In₀.₀₆₂₅Al₀.₈₇₅Ga₀.₀₆₂₅N/InAlN (In fraction 0.1875) interface, pseudomorphic on GaN(0001) | ML-HSE06 + spin-orbit coupling (remark: this method failed a lab check) | CBM of In₀.₁₈₇₅Al₀.₈₁₂₅N relative to In₀.₀₆₂₅Al₀.₈₇₅Ga₀.₀₆₂₅N -0.6 eV
GaAs/GaAsP (P fraction 0.8125) interface, pseudomorphic on GaAs₀.₃₇₅P₀.₆₂₅(001) | ML-HSE06 + spin-orbit coupling (remark: this method failed a lab check) | CBM of GaAs₀.₁₈₇₅P₀.₈₁₂₅ relative to GaAs 0.1 eV
InGaN (In fraction 0.0625)/Mg₀.₃₇₅Cd₀.₂₅Zn₀.₃₇₅O interface, pseudomorphic on AlN(101̄0) | ML-HSE06 + spin-orbit coupling (remark: this method failed a lab check) | CBM of Mg₀.₃₇₅Cd₀.₂₅Zn₀.₃₇₅O relative to In₀.₀₆₂₅Ga₀.₉₃₇₅N -0.3 eV
Zn₀.₅₆₂₅Mg₀.₄₃₇₅S₀.₅Se₀.₅/SiGe (Ge fraction 0.875) interface, pseudomorphic on Si₀.₇₅Ge₀.₂₅(001) | ML-HSE06 + spin-orbit coupling (remark: this method failed a lab check) | CBM of Si₀.₁₂₅Ge₀.₈₇₅ relative to Zn₀.₅₆₂₅Mg₀.₄₃₇₅S₀.₅Se₀.₅ -0.1 eV
In₀.₁₈₇₅Al₀.₀₆₂₅Ga₀.₇₅Sb/InGaSb (In fraction 0.125) interface, pseudomorphic on InP(001) | ML-HSE06 + spin-orbit coupling (remark: this method failed a lab check) | CBM of In₀.₁₂₅Ga₀.₈₇₅Sb relative to In₀.₁₈₇₅Al₀.₀₆₂₅Ga₀.₇₅Sb 0.0 eV
HgCdTe (Hg fraction 0.3125)/In₀.₁₂₅Al₀.₈₁₂₅Ga₀.₀₆₂₅Sb interface, pseudomorphic on CdTe(001) | ML-HSE06 + spin-orbit coupling (remark: this method failed a lab check) | CBM of In₀.₁₂₅Al₀.₈₁₂₅Ga₀.₀₆₂₅Sb relative to Hg₀.₃₁₂₅Cd₀.₆₈₇₅Te 0.7 eV
Si0.53125Ge0.40625Sn0.0625/Al0.875Ga0.125As on GaAs(001) | ML-HSE06 + spin-orbit coupling (remark: this method failed a lab check) | CBM of Al₀.₈₇₅Ga₀.₁₂₅As relative to Si₀.₅₃₁₂₅Ge₀.₄₀₆₂₅Sn₀.₀₆₂₅ 0.2 eV
InGaP (In fraction 0.5625)/InGaAs (In fraction 0.1875) interface, pseudomorphic on GaAs(001) | ML-HSE06 + spin-orbit coupling (remark: this method failed a lab check) | CBM of In₀.₁₈₇₅Ga₀.₈₁₂₅As relative to In₀.₅₆₂₅Ga₀.₄₃₇₅P -0.3 eV
Ge/InGaP (In fraction 0.125) interface, pseudomorphic on Si(001) | ML-HSE06 + spin-orbit coupling (remark: this method failed a lab check) | CBM of In₀.₁₂₅Ga₀.₈₇₅P relative to Ge 0.1 eV
AlGaSb (Al fraction 0.5625)/AlGaSb (Al fraction 0.375) interface, pseudomorphic on GaAs₀.₃₁₂₅Sb₀.₆₈₇₅(001) | ML-HSE06 + spin-orbit coupling (remark: this method failed a lab check) | CBM of Al₀.₃₇₅Ga₀.₆₂₅Sb relative to Al₀.₅₆₂₅Ga₀.₄₃₇₅Sb 0.0 eV
InAlN (In fraction 0.125)/InAlN (In fraction 0.25) interface, pseudomorphic on Al₀.₅Ga₀.₅N(0001) | ML-HSE06 + spin-orbit coupling (remark: this method failed a lab check) | CBM of In₀.₂₅Al₀.₇₅N relative to In₀.₁₂₅Al₀.₈₇₅N -0.6 eV
Hg0.3125Mg0.6875S0.3125Se0.6875/Cd0.375Mg0.625S0.1875Se0.8125 on InP(001) | ML-HSE06 + spin-orbit coupling (remark: this method failed a lab check) | CBM of Cd₀.₃₇₅Mg₀.₆₂₅S₀.₁₈₇₅Se₀.₈₁₂₅ relative to Hg₀.₃₁₂₅Mg₀.₆₈₇₅S₀.₃₁₂₅Se₀.₆₈₇₅ 0.4 eV
In₀.₁₈₇₅Al₀.₅₆₂₅Ga₀.₂₅N/InAlN (In fraction 0.3125) interface, pseudomorphic on GaN(0001) | ML-HSE06 + spin-orbit coupling (remark: this method failed a lab check) | CBM of In₀.₃₁₂₅Al₀.₆₈₇₅N relative to In₀.₁₈₇₅Al₀.₅₆₂₅Ga₀.₂₅N -0.3 eV
In₀.₃₁₂₅Ga₀.₆₈₇₅As₀.₂₅Sb₀.₇₅/In₀.₀₆₂₅Ga₀.₉₃₇₅As₀.₃₁₂₅Sb₀.₆₈₇₅ interface, pseudomorphic on InAs(001) | ML-HSE06 + spin-orbit coupling (remark: this method failed a lab check) | CBM of In₀.₀₆₂₅Ga₀.₉₃₇₅As₀.₃₁₂₅Sb₀.₆₈₇₅ relative to In₀.₃₁₂₅Ga₀.₆₈₇₅As₀.₂₅Sb₀.₇₅ 0.0 eV
GaP/AlGaP (Al fraction 0.125) interface, pseudomorphic on GaAs(001) | ML-HSE06 + spin-orbit coupling (remark: this method failed a lab check) | CBM of Al₀.₁₂₅Ga₀.₈₇₅P relative to GaP 0.0 eV
Al₀.₄₃₇₅Ga₀.₅₆₂₅As₀.₆₂₅P₀.₃₇₅/GaAs interface, pseudomorphic on GaAs(110) | ML-HSE06 + spin-orbit coupling (remark: this method failed a lab check) | CBM of GaAs relative to Al₀.₄₃₇₅Ga₀.₅₆₂₅As₀.₆₂₅P₀.₃₇₅ -0.3 eV
In₀.₉₃₇₅Ga₀.₀₆₂₅As₀.₇₅P₀.₂₅/In₀.₈₁₂₅Ga₀.₁₈₇₅As₀.₆₈₇₅P₀.₃₁₂₅ interface, pseudomorphic on In₀.₆₂₅Al₀.₃₇₅As(001) | ML-HSE06 + spin-orbit coupling (remark: this method failed a lab check) | CBM of In₀.₈₁₂₅Ga₀.₁₈₇₅As₀.₆₈₇₅P₀.₃₁₂₅ relative to In₀.₉₃₇₅Ga₀.₀₆₂₅As₀.₇₅P₀.₂₅ 0.1 eV
GaAs/In₀.₃₇₅Al₀.₂₅Ga₀.₃₇₅Sb interface, pseudomorphic on InAs(001) | ML-HSE06 + spin-orbit coupling (remark: this method failed a lab check) | CBM of In₀.₃₇₅Al₀.₂₅Ga₀.₃₇₅Sb relative to GaAs 0.9 eV
InGaAs (In fraction 0.625)/In₀.₇₅Al₀.₂₅As₀.₇₅P₀.₂₅ interface, pseudomorphic on AlAs(001) | ML-HSE06 + spin-orbit coupling (remark: this method failed a lab check) | CBM of In₀.₇₅Al₀.₂₅As₀.₇₅P₀.₂₅ relative to In₀.₆₂₅Ga₀.₃₇₅As 0.3 eV
Al0.6875Ga0.3125P0.625Sb0.375/In0.0625Al0.9375As0.25P0.75 on InP(001) | ML-HSE06 + spin-orbit coupling (remark: this method failed a lab check) | CBM of In₀.₀₆₂₅Al₀.₉₃₇₅As₀.₂₅P₀.₇₅ relative to Al₀.₆₈₇₅Ga₀.₃₁₂₅P₀.₆₂₅Sb₀.₃₇₅ -0.2 eV
InGaP (In fraction 0.3125)/In₀.₀₆₂₅Ga₀.₉₃₇₅As₀.₀₆₂₅P₀.₉₃₇₅ interface, pseudomorphic on GaAs(001) | ML-HSE06 + spin-orbit coupling (remark: this method failed a lab check) | CBM of In₀.₀₆₂₅Ga₀.₉₃₇₅As₀.₀₆₂₅P₀.₉₃₇₅ relative to In₀.₃₁₂₅Ga₀.₆₈₇₅P -0.2 eV
InAsSb (Sb fraction 0.875)/AlGaSb (Al fraction 0.6875) interface, pseudomorphic on In₀.₇₅Al₀.₂₅As(001) | ML-HSE06 + spin-orbit coupling (remark: this method failed a lab check) | CBM of Al₀.₆₈₇₅Ga₀.₃₁₂₅Sb relative to InAs₀.₁₂₅Sb₀.₈₇₅ 0.6 eV
AlGaAs (Al fraction 0.9375)/InGaAs (In fraction 0.625) interface, pseudomorphic on InP(001) | ML-HSE06 + spin-orbit coupling (remark: this method failed a lab check) | CBM of In₀.₆₂₅Ga₀.₃₇₅As relative to Al₀.₉₃₇₅Ga₀.₀₆₂₅As -0.7 eV
Hg0.0625Zn0.0625Mg0.875Te/Hg0.5625Mg0.4375Te on CdTe(001) | ML-HSE06 + spin-orbit coupling (remark: this method failed a lab check) | CBM of Hg₀.₅₆₂₅Mg₀.₄₃₇₅Te relative to Hg₀.₀₆₂₅Zn₀.₀₆₂₅Mg₀.₈₇₅Te -1.1 eV
AlGaAs (Al fraction 0.125)/Al₀.₄₃₇₅Ga₀.₅₆₂₅As₀.₈₁₂₅P₀.₁₈₇₅ interface, pseudomorphic on In₀.₃₇₅Ga₀.₆₂₅As(001) | ML-HSE06 + spin-orbit coupling (remark: this method failed a lab check) | CBM of Al₀.₄₃₇₅Ga₀.₅₆₂₅As₀.₈₁₂₅P₀.₁₈₇₅ relative to Al₀.₁₂₅Ga₀.₈₇₅As 0.3 eV
GaPSb (Sb fraction 0.625)/InGaAs (In fraction 0.9375) interface, pseudomorphic on GaAs(001) | ML-HSE06 + spin-orbit coupling (remark: this method failed a lab check) | CBM of In₀.₉₃₇₅Ga₀.₀₆₂₅As relative to GaP₀.₃₇₅Sb₀.₆₂₅ -0.9 eV
InGaAs (In fraction 0.8125)/Al₀.₆₈₇₅Ga₀.₃₁₂₅As₀.₆₂₅Sb₀.₃₇₅ interface, pseudomorphic on InAs(001) | ML-HSE06 + spin-orbit coupling (remark: this method failed a lab check) | CBM of Al₀.₆₈₇₅Ga₀.₃₁₂₅As₀.₆₂₅Sb₀.₃₇₅ relative to In₀.₈₁₂₅Ga₀.₁₈₇₅As 1.0 eV
ZnCdSe (Zn fraction 0.3125)/InP interface, pseudomorphic on GaSb(001) | ML-HSE06 + spin-orbit coupling (remark: this method failed a lab check) | CBM of InP relative to Zn₀.₃₁₂₅Cd₀.₆₈₇₅Se 0.0 eV
Si0.46875Ge0.53125/Si0.125Ge0.875 on Si0.34375Ge0.65625(001) | ML-HSE06 + spin-orbit coupling (remark: this method failed a lab check) | CBM of Si₀.₁₂₅Ge₀.₈₇₅ relative to Si₀.₄₆₈₇₅Ge₀.₅₃₁₂₅ 0.3 eV
In₀.₁₂₅Ga₀.₈₇₅As₀.₆₂₅P₀.₃₇₅/Al₀.₆₂₅Ga₀.₃₇₅As₀.₅P₀.₅ interface, pseudomorphic on AlAs₀.₃₁₂₅P₀.₆₈₇₅(001) | ML-HSE06 + spin-orbit coupling (remark: this method failed a lab check) | CBM of Al₀.₆₂₅Ga₀.₃₇₅As₀.₅P₀.₅ relative to In₀.₁₂₅Ga₀.₈₇₅As₀.₆₂₅P₀.₃₇₅ -0.1 eV
AlAs0.875P0.125/GaAs on InAs(110) | ML-HSE06 + spin-orbit coupling (remark: this method failed a lab check) | CBM of GaAs relative to AlAs₀.₈₇₅P₀.₁₂₅ -0.7 eV
Si/SiGe (Ge fraction 0.84375) interface, pseudomorphic on Ge(110) | ML-HSE06 + spin-orbit coupling (remark: this method failed a lab check) | CBM of Si₀.₁₅₆₂₅Ge₀.₈₄₃₇₅ relative to Si 0.4 eV